Predictions of a model fitted to DFT (not calculations).

Sc₅Ag₈Sn₆(0001) surface in #148
functional: ML-r2SCAN
WF: 4.2 eV

SiP bilayer
functional: ML-r2SCAN+rVV10
remark: this method failed a lab check
energy per unit area required to separate the layers: 0.25 J/m²

RuAlF₅ in #15
functional: ML-r2SCAN
r2SCAN electronic dielectric constant: 2.6

monolayer WSSe (Se side down) on Ta(100)
functional: ML-r2SCAN+rVV10
work per unit area to rigidly separate the interface: 1.4 J/m²

amorphous Si53Sb24Sn23 oxide
functional: ML-r2SCAN+rVV10
remark: a learned potential made the glass
per-atom formation energy: -2.3 eV atom⁻¹

Nb₃Ti₃Al₂ in #47
functional: ML-r2SCAN
shear modulus: 57 GPa

PdZn₃(112) surface in #139
functional: ML-r2SCAN
CO adsorption energy (r2SCAN): -0.7 eV

V3SBr4Cl3 in Cm
functional: ML-r2SCAN+U+rVV10
conduction-band effective mass: 10 m₀

Zr-terminated aluminium diboride-type ZrB₂(0001)–TiAl(101) interface
functional: ML-r2SCAN+rVV10
remark: this method failed a lab check
reversible work per unit area to separate the interface into two free surfaces: 3.9 J/m²

KLuS₂(101̄4) (R3̄m) covered by GeO₂(100) (P4₂/mnm)
functional: ML-r2SCAN+rVV10 with HSE06 band edges
VBO (GeO₂ − KLuS₂): -2.9 eV

GaGe in #44
functional: ML-r2SCAN
plasma energy: 5.1 eV

a-P₀.₇₁Si₀.₂₂Ca₀.₀₇O₂.₂₈₅
functional: ML-r2SCAN
remark: a learned potential made the glass
dielectric constant κ (static): 4.9

Cs₂LiMoF₆ in #225
functional: ML-HSE06
estimated bandgap energy: 4.8 eV

SeZn₁₂ in #139
functional: ML-r2SCAN
B_0: 79 GPa

RbAuH in #65
functional: ML-GW (G₀W₀@r2SCAN)
estimated bandgap energy: 2.0 eV

BaHf₂O₅ in #12, Na in an interstitial position, growth conditions giving the lowest defect formation energy
functional: ML-r2SCAN with HSE06 band edges
remark: further charges may be stable
formation energy with the Fermi level at midgap: -0.5 eV

TaMnIn6 in P4/mmm
functional: ML-r2SCAN
plasma energy: 3.5 eV

Y₈P₃Se₄ in #12
functional: ML-r2SCAN
estimated bandgap energy: 0.0 eV

a-As₀.₀₃P₀.₀₇Se₀.₉
functional: ML-r2SCAN
remark: a learned potential made the glass
dielectric constant κ (static): 9

Tl₂TeSe₂ in #55
functional: ML-r2SCAN
hole eff. mass: 0.5 m₀

orthorhombic perovskite-type LaGaO₃(100)–Pt(111) interface
functional: ML-r2SCAN+rVV10 with HSE06 band edges
Schottky barrier to the conduction band: 2.7 eV

ordered W₀.₅Mo₀.₅Se₂(001) surface in #36, from the bulk band edges
functional: ML-r2SCAN
E_vac − E_VBM: 5.1 eV

green phase BaGd₂CuO₅
functional: ML-r2SCAN
remark: without LO-TO splitting
highest phonon wavenumber at q = 0 (without LO–TO splitting): 605 cm-1

a-Si₀.₆₂Mg₀.₃Ta₀.₀₈O₁.₇₄
functional: an ML model of a learned potential
mass per unit volume: 2.9 g cm⁻³

amorphous Sr53H35W12 at 1.749 g/cm³
functional: ML-r2SCAN+rVV10
remark: a learned potential made the glass
Young modulus: 26 GPa

PdTe₂/β-Ga₂O₃(2̄01) Schottky contact
functional: ML-r2SCAN with HSE06 band edges
remark: this method failed a lab check
Schottky barrier to the conduction band: 1.2 eV

amorphous Fe41P37Si22 oxide
functional: ML-r2SCAN+rVV10
remark: a learned potential made the glass
Young modulus: 60 GPa

WS₂ monolayer–amorphous In₀.₉Si₀.₁O₁.₅₅ interface
functional: ML-r2SCAN with hybrid band edges
remark: a learned potential made the glass; this method failed a lab check
conduction band offset (barrier for electrons): -1.0 eV

LaMo2BiO9 in C2/c
functional: ML-r2SCAN
estimated bandgap energy: 3.6 eV

Zr₂PON(011̄) surface in #2
functional: ML-r2SCAN
E_vac − E_VBM: 5.1 eV

AlAs₀.₃₇₅Sb₀.₆₂₅/In₀.₆₂₅Al₀.₁₂₅Ga₀.₂₅As heterojunction on a (001) InSb substrate
functional: ML-HSE06 + SOC
remark: this method failed a lab check
CBO (In₀.₆₂₅Al₀.₁₂₅Ga₀.₂₅As − AlAs₀.₃₇₅Sb₀.₆₂₅): -0.9 eV

LiSr₃La(PO₄)₃F in #147
functional: ML-r2SCAN and HSE06
static relative permittivity: 11